Learned estimates of DFT results:

Q: What does ML-r²SCAN+rVV10 give for Al2BaSi3O10 in R-3?
A: The shear modulus μ is 44 GPa.

Q: What does ML-DFT (r2SCAN) give for Al3Au in Pm-3m?
A: The shear modulus μ is 30 GPa.

Task: estimate the ML-r²SCAN+rVV10 result for In6H8As2 in P2_1/c.
Answer: shear modulus μ 9 GPa

Task: estimate the ML-r²SCAN+D4 result for Dy15La8S13 in R-3m.
Answer: shear modulus μ 37 GPa

Q: What does ML-DFT (r2SCAN) give for Bi2Sr2O2S3 in C2/m?
A: The shear modulus μ is 24 GPa.

Task: estimate the ML-DFT (r2SCAN) result for Mg2Th in P6_3/mmc.
Answer: shear modulus μ 27 GPa

Q: What does ML-DFT (r2SCAN) give for Ir3Zn2Ge in R-3m?
A: The shear modulus μ is 75 GPa.

Q: What does ML-r²SCAN+rVV10 give for SmErO3 in P6_3cm?
A: The shear modulus μ is 68 GPa.

Task: estimate the ML-DFT (r2SCAN) result for TlSrCl3 in P1.
Answer: shear modulus μ 6 GPa

Q: What does ML-r²SCAN+rVV10 give for Na2Sr2MgSn2Se3S3 in P-1?
A: The shear modulus μ is 21 GPa.

Task: estimate the ML-DFT (r2SCAN) result for Co3VY2 in P6_3/mmc.
Answer: shear modulus μ 36 GPa

Q: What does ML-DFT (r2SCAN) give for Zn11Nd in Pm-3m?
A: The shear modulus μ is 59 GPa.

Task: estimate the ML-DFT (r2SCAN) result for NpMg5N5 in C2/m.
Answer: shear modulus μ 75 GPa

Q: What does ML-DFT (r2SCAN) give for EuY2Mg3RhIr2 in Amm2?
A: The shear modulus μ is 37 GPa.

Task: estimate the ML-DFT (r2SCAN) result for Ti3Be2VInOs in Fm-3m.
Answer: shear modulus μ 70 GPa

Q: What does ML-r²SCAN+rVV10 give for PbSn2Sr2Se9 in P1?
A: The shear modulus μ is 16 GPa.